formula, symmetry, system, method, remark, result
In₀.₂₅Ga₀.₇₅As₀.₂₅Sb₀.₇₅/Zn₀.₈₁₂₅Mg₀.₁₈₇₅Se₀.₈₁₂₅Te₀.₁₈₇₅ heterostructure on GaSb(001), -, -, ML-HSE06 + spin-orbit coupling, this method failed a lab check, electron barrier from the first layer into the second 0.3 eV
glassy Al₃₈.₄Y₅.₇O₃₅.₂N₂₀.₇, -, -, ML-r2SCAN+rVV10, a learned potential made the glass, Young's modulus 170 GPa
Ca₂P₂S₆, P2₁/c, for T = 300 K, ML-r2SCAN+rVV10, -, isotopically pure lattice thermal conductivity 1.4 W/(m K)
KTcO4, I41/a, interstitial H, ML-hybrid DFT (HSE06), further charges may be stable, transition level above valence band (+1/0) 3.1 eV
Al₀.₇₅Ga₀.₂₅As₀.₃₇₅P₀.₄₃₇₅Sb₀.₁₈₇₅/In₀.₂₅Ga₀.₇₅As₀.₃₁₂₅Sb₀.₆₈₇₅ heterostructure on Si(001), -, -, ML-HSE06 + spin-orbit coupling, this method failed a lab check, electron barrier from the first layer into the second 0.0 eV
La₃YMg₂, P2/m, "v_La migration, path: the easiest", ML-r2SCAN on a learned potential's paths, -, migration barrier 0.5 eV
Ga6Bi3Te2P3CO21, Pna21, -, ML-hybrid DFT (HSE06), -, predicted band gap 3.8 eV
AgBeAlO₄, I4̄, -, ML-DFT (r2SCAN), -, mean electron mass 2.5 electron masses
Pb₃UO₆(100) slab, C2/c, -, ML-r2SCAN+rVV10, -, ionization potential 5.1 eV
NiPt4Au, P4/mmm, -, ML-DFT (r2SCAN), -, plasma frequency 6.6 eV
LaMgPO, C2/m, "Si on O's site, in the growth that favours it most", ML-r2SCAN with HSE06 band edges, further charges may be stable, formation energy with Fermi level in mid gap 3.3 eV
Co₂WGa, P4/mmm, -, ML-DFT (r2SCAN), -, plasma frequency 4.5 eV
Li₂BiS₃, Immm, -, ML-DFT (r2SCAN), -, resistivity at 300 K 62 μΩ cm
LuSc₃AuSe₃, Immm, -, "ML-r2SCAN, quasi-harmonic to first order", -, mean linear thermal expansion at 300 K by r2SCAN 12 10⁻⁶/K
BaInAlTe4, I222, Al vacancy, ML-r2SCAN+rVV10 with HSE06 band edges, further charges may be stable, transition level above valence band (0/-1) 0.8 eV
Y₄Zn₂CuSn, Amm2, -, ML-DFT (r2SCAN), -, energy of formation -0.5 eV per atom